Task: estimate the ML model of the study of a defect (r2SCAN, against HSE06's band edges) result for an yttrium atom occupying a hafnium lattice site in HfS<sub>3</sub>Sr (No. 62) (remark: further charges may be stable).
Answer: defect formation energy E<sub>f</sub> (E<sub>F</sub> at midgap, most favorable chemical potentials) 0.46 eV

Task: estimate the ML-DFT-r2SCAN result for the O<sub>10</sub>SeTe<sub>2</sub>Zr<sub>2</sub>(11-2) surface (No. 15) (from the bulk band edges).
Answer: IP 6.95 eV